Estimated by a model fitted to DFT

a Ta<sub>2</sub>N (0001) (P-31m)/CaCN<sub>2</sub> (01-12) (R-3m) junction was studied in ML-r2SCAN+rVV10 (remark: this method failed a lab check: work of separation), where its work of separation per unit area equals 1.41 J/m2.